ML estimates for known or invented materials (not simulated directly):

formula  method  remark  separation work [J m⁻²]
tetragonal Fe₂B (001) on top of hexagonal Nb₃Te₄ (101̄0)  ML-r2SCAN+rVV10  this method failed a lab check  1.98
trigonal SnS₂ (0001) on top of hexagonal MoC (101̄0)  ML-r2SCAN+rVV10  this method failed a lab check  0.56
fcc Pt (100) on top of tetragonal MoSi₂ (101)  ML-r2SCAN+rVV10  this method failed a lab check  4.90
CsCl-type NdZn (110) on top of RbPrO₂ (101̄4) (R3̄m)  ML-r2SCAN+rVV10  this method failed a lab check  0.94
fcc Cu (111) on top of rhombohedral IrF₃ (0001)  ML-r2SCAN+rVV10  this method failed a lab check  2.03
tetragonal WSi₂ (101) on top of orthorhombic Sb₂S₃ (101), coincidence cell 2  ML-r2SCAN+rVV10  this method failed a lab check  1.14
monoclinic Ta₂O₅ (100) on top of tetragonal Pb₂ZrTiO₆ (110) [perovskite (100)]  ML-r2SCAN+rVV10  this method failed a lab check  1.93
WC-type MoP (101̄1) on top of hexagonal Be (0001)  ML-r2SCAN+rVV10  this method failed a lab check  3.24